ML-DFT (r2SCAN) predicts that the Co_Mn–Mn_Co double antisite in MnCoP (Pnma, #62) (charge: 0) has an energy to exchange two nearby atoms of 1.84 eV.